Predictions of a model fitted to DFT for real and hypothetical materials (not first-principles results).

Crystal, Space group, Method, Static dielectric constant
AcC3OF7, C2/c, ML-r2SCAN, 4.93